Properties predicted by machine learning for real and hypothetical materials:

[ML-r²SCAN] Au₂NiO₅ (C2, no. 5), (101) slab: surface energy γ = 0.6 J/m2
[ML-GGA-PBEsol] Ta4VMo3 (Pmmm), (010) surface: surface energy γ = 2.9 J/m2
[ML-r²SCAN+rVV10] Bi₁₀Zr₅Tl (P1̄, no. 2), (010) slab: surface energy γ = 0.6 J/m2
[ML-r²SCAN] RuCrNb₂ (P4/mmm, no. 123), (100) slab: surface energy γ = 2.9 J/m2
[ML-r²SCAN] Ru₃Sn₄ (R3̄m, no. 166), (112̄0) slab: surface energy γ = 1.2 J/m2
[ML-r²SCAN+rVV10] Ho₂BaTe₂Se₂ (P2/m, no. 10), (001) slab: surface energy γ = 0.6 J/m2
[ML-r²SCAN] Ta₃U₂Ge₄ (Pnma, no. 62), (001) slab: surface energy γ = 1.8 J/m2
[ML-r²SCAN] AlRu₃La₂ (P6₃/mmc, no. 194), (202̄3) slab: surface energy γ = 1.3 J/m2
[ML-r²SCAN] Mn₂NbTi₃ (P3̄m1, no. 164), (011̄2) slab: surface energy γ = 2.0 J/m2
[ML-r²SCAN] ordered YNi₂As₀.₅P₁.₅ (P4̄m2, no. 115), (112) slab: surface energy γ = 1.1 J/m2
[ML-r²SCAN] PtCaSe₃ (Pnma, no. 62), (001) slab: surface energy γ = 0.4 J/m2
[ML-r²SCAN] Al₄CdSiAs₆ (I4̄2d, no. 122), (110) slab: surface energy γ = 0.7 J/m2